## CaZn3Si2 (No. 12)
ML-r²SCAN results
daylight through a 10 nm film: 15.9 %

## Ca9Hf3S4O2 (No. 12)
ML-r²SCAN results
daylight through a 10 nm film: 49.4 %

## Ba5Au4Ga (No. 123)
ML-r²SCAN results
daylight through a 10 nm film: 54.0 %

## Ti2AlN (R-3m)
ML-r²SCAN results
daylight through a 10 nm film: 21.6 %

## Ir2P3 (C2/m)
ML-r²SCAN results
daylight through a 10 nm film: 29.6 %

## Sc4Mg3In2 (No. 164)
ML-r²SCAN results
daylight through a 10 nm film: 28.5 %

## Li8InBi2 (No. 71)
ML-r²SCAN results
daylight through a 10 nm film: 33.7 %

## YNiIr4 (No. 187)
ML-r²SCAN results
daylight through a 10 nm film: 16.2 %